# Surrogate-model predictions for known or invented materials

[ML-r2SCAN+rVV10] amorphous Si87Ca13 oxynitride with 44% N (remark: a learned potential made the glass): E_form = -2.1 eV atom⁻¹
[ML-r2SCAN+rVV10] amorphous Ga-Nb-Te-Se (32 at.% Nb, 20 at.% Te and 6 at.% Se, balance Ga) (remark: a learned potential made the glass): E_form = -0.2 eV atom⁻¹
[ML-r2SCAN+rVV10] amorphous aluminum tantalum barium oxide (Al0.61Ta0.26Ba0.13O1.695) (remark: a learned potential made the glass): E_form = -3.2 eV atom⁻¹
[ML-r2SCAN+rVV10] amorphous Si-Te-Ge (29 at.% Te and 3 at.% Ge, balance Si) (remark: a learned potential made the glass): E_form = 0.1 eV atom⁻¹
[ML-r2SCAN+rVV10] amorphous HfCaON (27.9 at.% Hf, 10.9 at.% Ca, 50.2 at.% O and 11 at.% N) (remark: a learned potential made the glass): E_form = -3.3 eV atom⁻¹
[ML-r2SCAN+rVV10] amorphous Hf52Sr22Si15Zr11 oxide (remark: a learned potential made the glass): E_form = -3.6 eV atom⁻¹
[ML-r2SCAN+rVV10] amorphous Ta84Si9Sc7 oxynitride with 18% N (remark: a learned potential made the glass): E_form = -2.8 eV atom⁻¹
[ML-r2SCAN+rVV10] amorphous yttrium zirconium oxide (Y0.6Zr0.4O1.7) (remark: a learned potential made the glass): E_form = -3.8 eV atom⁻¹
[ML-r2SCAN+rVV10] amorphous Al36Si35La18Ca11 oxynitride with 17% N (remark: a learned potential made the glass): E_form = -2.9 eV atom⁻¹
[ML-r2SCAN+rVV10] amorphous indium tin zinc yttrium oxide (In0.52Sn0.25Zn0.13Y0.1O1.56) (remark: a learned potential made the glass): E_form = -2.0 eV atom⁻¹
[ML-r2SCAN+rVV10] amorphous Zn41Ga34In25 oxide (remark: a learned potential made the glass): E_form = -1.8 eV atom⁻¹
[ML-r²SCAN] amorphous Co-B-Fe-Cr (28 at.% B, 14 at.% Fe and 4 at.% Cr, balance Co) (remark: a learned potential made the glass): E_form = 0.0 eV atom⁻¹
[ML-r2SCAN+rVV10] amorphous Te-Si-Ge (33 at.% Si and 11 at.% Ge, balance Te) (remark: a learned potential made the glass): E_form = 0.0 eV atom⁻¹
[ML-r2SCAN+rVV10] amorphous Ti-Si-Hf-O (cation ratio Ti:Si:Hf = 52:31:17) (remark: a learned potential made the glass): E_form = -3.2 eV atom⁻¹
[ML-r2SCAN+rVV10] amorphous Te48Ge40B12 oxide (remark: a learned potential made the glass): E_form = -1.5 eV atom⁻¹
[ML-r2SCAN+rVV10] amorphous As79Si17Al4 oxide (remark: a learned potential made the glass): E_form = -1.8 eV atom⁻¹
[ML-r2SCAN+rVV10] amorphous Se-Bi-Si-In (24 at.% Bi, 12 at.% Si and 12 at.% In, balance Se) (remark: a learned potential made the glass): E_form = -0.3 eV atom⁻¹
[ML-r2SCAN+rVV10] amorphous aluminum titanium zirconium oxide (Al0.61Ti0.24Zr0.15O1.695) (remark: a learned potential made the glass): E_form = -3.3 eV atom⁻¹
[ML-r2SCAN+rVV10] amorphous hafnium silicon lanthanum oxide (Hf0.71Si0.15La0.14O1.93) (remark: a learned potential made the glass): E_form = -3.6 eV atom⁻¹
[ML-r2SCAN+rVV10] amorphous In66Ga17Si11Zn6 oxide (remark: a learned potential made the glass): E_form = -2.0 eV atom⁻¹
[ML-r2SCAN+rVV10] amorphous N64Ti36 oxynitride with 50% N (remark: a learned potential made the glass): E_form = -1.5 eV atom⁻¹
[ML-r2SCAN+rVV10] amorphous Si80Al11Zr9 oxide (remark: a learned potential made the glass): E_form = -3.0 eV atom⁻¹
[ML-r2SCAN+rVV10] amorphous strontium hafnium oxide (Sr0.53Hf0.47O1.47) (remark: a learned potential made the glass): E_form = -3.5 eV atom⁻¹
[ML-r2SCAN+rVV10] amorphous tantalum aluminum hafnium oxide (Ta0.38Al0.34Hf0.28O2.02) (remark: a learned potential made the glass): E_form = -3.3 eV atom⁻¹